Surrogate-model predictions

[ML-r2SCAN+rVV10] P6_3/mmc MnAs(10-10)/Fm-3m PaAs(100) junction: work of separation = 1.49 J/m²
[ML-r2SCAN+rVV10] Pm-3m ScAl3(110)/Fm-3m Ca(100) junction: work of separation = 1.83 J/m²
[ML-r2SCAN+rVV10] I4_1/a ZrGeO4(001)/C2/m HgCdO2(11-1) junction: work of separation = 1 J/m²
[ML-r2SCAN+rVV10] P6_3/mmc GaSe(0001)/R-3m Ge4As2Te7(0001) junction: work of separation = 0.23 J/m²
[ML-r2SCAN+rVV10] Fm-3m Fe3Al(110) on I41/amd Sn(101): work of separation = 2.48 J/m²
[ML-r2SCAN+rVV10] Nb(110) on Y2Si2O7(110) (thortveitite structure) (remark: this method failed a lab check: a work of adhesion's change between two substrates): work of separation = 1.55 J/m²
[ML-r2SCAN+rVV10] Rh(111)/SnO2-terminated BaSnO3(001) (cubic perovskite type) interface (remark: this method failed a lab check: a work of adhesion's change between two substrates): work of separation = 1.98 J/m²
[ML-r2SCAN+rVV10] P6_3/mmc Pt2Si3(0001)/Pm-3m SmRh(110) junction: work of separation = 3.01 J/m²
[ML-r2SCAN+rVV10] P6_3/mmc BN(0001)/P6_3/mmc GaS(0001) junction: work of separation = 0.32 J/m²
[ML-r2SCAN+rVV10] Pm-3m CsCl(110)/P-42_1m BaS3(001) junction: work of separation = 0.18 J/m²
[ML-r2SCAN+rVV10] Cmcm Pd3Te2(010) on R-3m KLaS2(10-14) (remark: this method failed a lab check: work of separation): work of separation = 0.92 J/m²
[ML-r2SCAN+rVV10] P-43m Cu3TaSe4(110)/Pnma SrHfO3(001) junction: work of separation = 0.91 J/m²
[ML-r2SCAN+rVV10] Fddd TiGe2(111)/R-3c Ni3C(11-23) junction: work of separation = 3.45 J/m²
[ML-r2SCAN+rVV10] R-3m CdCl2(0001)/P4_2/mnm MnF2(110) junction: work of separation = 0.23 J/m²
[ML-r2SCAN+rVV10] C2/c Cu6Sn5(001)/I-42d CuGaS2(110) junction (remark: this method failed a lab check: work of separation): work of separation = 1.12 J/m²
[ML-r2SCAN+rVV10] Pnma GeS(001)/P6_3/mmc CaIn2P2(0001) junction: work of separation = 0.89 J/m²